{"compound": "Ac4Pd2Te8Th", "space_group": "I-4", "system": "temperature: 300", "method": "ML-r2SCAN+rVV10", "isotopically pure average lattice thermal conductivity at 300 K (r2SCAN, BTE) [W/m·K]": 0.67}
{"compound": "CaInLuSe4", "space_group": "Pnma", "system": "temp. 300 K", "method": "ML-r2SCAN+rVV10", "κL (isotopically pure) [W/m·K]": 2.23}
{"compound": "Co2Se4Sn", "space_group": "Pnma", "system": "temp. 300 K", "method": "ML-r²SCAN", "κL (isotopically pure) [W/m·K]": 2.86}
{"compound": "Sc8Ga6P7N7", "space_group": "P-1", "system": "temperature: 300", "method": "ML-r²SCAN", "isotopically pure average lattice thermal conductivity at 300 K (r2SCAN, BTE) [W/m·K]": 4.7}
{"compound": "CsIn5O8", "space_group": "F-43m", "method": "ML-r²SCAN", "isotopically pure average lattice thermal conductivity at 300 K (r2SCAN, BTE) [W/m·K]": 3.9}
{"compound": "calcium molybdate", "space_group": "P-1", "system": "temperature: 300", "method": "ML-r²SCAN", "isotopically pure average lattice thermal conductivity at 300 K (r2SCAN, BTE) [W/m·K]": 2.01}
{"compound": "O6Si2VZn", "space_group": "P-1", "system": "temp. 300 K", "method": "ML-r2SCAN+U", "κL (isotopically pure) [W/m·K]": 5.4}
{"compound": "InO3P", "space_group": "Pnma", "system": "temperature: 300", "method": "ML-r2SCAN+rVV10", "isotopically pure average lattice thermal conductivity at 300 K (r2SCAN, BTE) [W/m·K]": 1.35}
{"compound": "ordered Hf0.5Zr0.5S3", "space_group": "Pm", "system": "temp. 300 K", "method": "ML-r2SCAN+rVV10", "κL (isotopically pure) [W/m·K]": 11.2}
{"compound": "Ca2IrNbO6", "space_group": "Fm-3m", "system": "temp. 300 K", "method": "ML-r²SCAN", "κL (isotopically pure) [W/m·K]": 6.2}
{"compound": "N4OSZr4", "space_group": "Cmc2_1", "system": "temp. 300 K", "method": "ML-r²SCAN", "κL (isotopically pure) [W/m·K]": 9.9}
{"compound": "HfMg6O8", "space_group": "P2_1/c", "system": "temperature: 300", "method": "ML-r²SCAN", "isotopically pure average lattice thermal conductivity at 300 K (r2SCAN, BTE) [W/m·K]": 6.6}
{"compound": "NaMgAlH6", "space_group": "Cc", "method": "ML-r²SCAN", "isotopically pure average lattice thermal conductivity at 300 K (r2SCAN, BTE) [W/m·K]": 5.1}
{"compound": "TmHO", "space_group": "F-43m", "system": "temperature: 300", "method": "ML-r²SCAN", "isotopically pure average lattice thermal conductivity at 300 K (r2SCAN, BTE) [W/m·K]": 38}
{"compound": "LaO7Ti3", "space_group": "P2_1/m", "system": "temp. 300 K", "method": "ML-r2SCAN+U", "κL (isotopically pure) [W/m·K]": 3.5}
{"compound": "ordered Rb0.5Li1.5Se", "space_group": "C2/m", "method": "ML-r2SCAN+rVV10", "isotopically pure average lattice thermal conductivity at 300 K (r2SCAN, BTE) [W/m·K]": 1.73}
{"compound": "Ag2CaS3SiTe", "space_group": "Cm", "method": "ML-r²SCAN", "isotopically pure average lattice thermal conductivity at 300 K (r2SCAN, BTE) [W/m·K]": 0.55}
{"compound": "Be2Mo4N8Zr", "space_group": "P2/c", "system": "temperature: 300", "method": "ML-r²SCAN", "isotopically pure average lattice thermal conductivity at 300 K (r2SCAN, BTE) [W/m·K]": 16.3}
{"compound": "AlLiO8Zn6", "space_group": "Pmn2_1", "system": "temp. 300 K", "method": "ML-r²SCAN", "κL (isotopically pure) [W/m·K]": 20.3}
{"compound": "KAg2SbS4", "space_group": "P21/c", "system": "at 300 K", "method": "ML-r²SCAN", "κL (isotopically pure) [W/m·K]": 0.35}
{"compound": "Ca3La6Mn3O22P2", "space_group": "P-1", "system": "temp. 300 K", "method": "ML-r²SCAN", "κL (isotopically pure) [W/m·K]": 1.85}
{"compound": "Ga2HfMgN4", "space_group": "I-42m", "method": "ML-r²SCAN", "isotopically pure average lattice thermal conductivity at 300 K (r2SCAN, BTE) [W/m·K]": 61}
{"compound": "Cl2HLa", "space_group": "R3m", "system": "temperature: 300", "method": "ML-r2SCAN+rVV10", "isotopically pure average lattice thermal conductivity at 300 K (r2SCAN, BTE) [W/m·K]": 7.5}
{"compound": "AlN5Ti3", "space_group": "P-1", "method": "ML-r²SCAN", "isotopically pure average lattice thermal conductivity at 300 K (r2SCAN, BTE) [W/m·K]": 7.6}